Estimates for ideal, clean interfaces

When Fd-3m LaPt2(111) on R-3m Bi2Se3(0001) is calculated with estimated r2SCAN+rVV10 (remark: this method failed a lab check: work of separation), the W_sep is 1.63 J/m².

When a NiSb(10-10)/V2GaC(0001) stack is calculated with estimated r2SCAN+rVV10, the W_sep is 3.03 J/m².

When Pnnm CrB4(101) on Fm-3m LaMg3(100) is calculated with estimated r2SCAN+rVV10, the W_sep is 3 J/m².

We ran estimated r2SCAN+rVV10 on La(001) on top of MgB-terminated MgB2(10−14) (remark: this method has passed no lab check, and failed one on pairs that react) and found that its W_sep is 2.39 J/m².